Estimated by a model fitted to DFT

- tetragonal rutile SnO2, complex of interstitial Be and substitutional Zn on the Sn site at nearest-neighbour separation: estimated HSE06 binding energy (positive if they attract) (Zn_Sn(-2) + Be_i(+2) → Zn_Sn–Be_i(0)) 2.67 eV
- monoclinic HfO2 [P21/c], Ti_Hf-W_Hf complex: ML-HSE06 binding energy in the neutral charge state 0.12 eV
- α-quartz GeO2 [P3121], nearest-neighbor pair of a vacant oxygen site and a beryllium atom occupying a germanium site: ML-HSE06 binding energy of the neutral pair 3.85 eV
- bixbyite In2O3, P-on-O substitution next to Sr on the In sublattice: surrogate HSE06 binding energy for P_O(+5) + Sr_In(-1) → P_O–Sr_In(+4) 2.36 eV
- 4H-SiC, In_C-Ti_Si pair: ML-estimated HSE06 energy lowering upon pairing, In_C(-1) + Ti_Si(0) → In_C–Ti_Si(-1) 0.56 eV
- InGaZnO4 [P2/m], Li replacing a Ga atom next to Sn at a Ga site, an ordered alloy: surrogate HSE06 binding energy, neutral complex from neutral partners 2.81 eV
- zinc-blende BAs, Sc at a B site next to an extra, interstitial C atom: estimated HSE06 complex binding energy with E_F at the valence band's top 0.58 eV
- wurtzite GaN, extra O atom between lattice sites adjacent to Si at a site normally held by Ga: ML-predicted HSE06 binding energy when E_F lies at mid-gap 0.29 eV
- rhombohedral perovskite LaAlO3, single Be atom replacing La paired with a vacant La site at nearest-neighbour distance: ML-HSE06 charge-conserving binding energy for Be_La(+2) + v_La(0) → Be_La–v_La(+2) 1.15 eV
- α-Al2O3, P on O's site next to Zn on Al's site: surrogate HSE06 energy gain upon P_O(+3) + Zn_Al(-1) → P_O–Zn_Al(+2) 2.29 eV
- zinc-blende GaAs, Mg on Ga's site next to Re on Ga's site: ML-HSE06 binding energy (positive if they attract) (Fermi level at the valence band's top) 0.55 eV
- cubic BN, Cd substituting for B next to interstitial Co: surrogate HSE06 binding energy (positive if they attract) (Cd_B(-1) + Co_i(0) → Cd_B–Co_i(-1)) 0.76 eV
- zircon-type HfSiO4, Ag substituting for Si directly beside an empty Si lattice site: estimated HSE06 neutral-state association energy 1.76 eV
- germanium, Si on Ge's site next to interstitial Ni: ML-HSE06 binding energy of the pair in charge state 0 0.1 eV
- wurtzite ZnO, P on the Zn sublattice immediately neighbouring substitutional K on the Zn site: surrogate HSE06 binding energy (positive if they attract) (Fermi level at the conduction band's bottom) 0.97 eV
- zinc-blende ZnS, nearest-neighbor pair of scandium substituting for zinc and magnesium substituting for zinc: ML-estimated HSE06 association energy for Mg_Zn(0) + Sc_Zn(+1) → Mg_Zn–Sc_Zn(+1) 0.08 eV